Machine-learning estimates, not calculations

HfO2 (space group P21/c), Ti interstitial in the +3 charge state, monoclinic by surrogate r2SCAN → activation energy for migration 2.64 eV
SiC, Be in interstitial configuration carrying total charge 0, 4H by ML-predicted HSE06 → energy barrier for diffusion (excluding formation) 1.77 eV
wurtzite BeO, Cl(O) diffusing via V(O) in charge state +1 by ML-estimated r2SCAN → activation energy for migration 5.05 eV
AlAs, interstitial He atoms carrying total charge 0, zinc-blende by ML-predicted HSE06 → rate-limiting migration barrier 0.98 eV
ZnSe (space group F-43m), manganese migration by the interstitial mechanism, zinc-blende, charge +1 by ML-r2SCAN → diffusion barrier 0.48 eV
θ-Al2O3, +2 state of mobile interstitial Ag by ML-estimated r2SCAN → migration energy 0.46 eV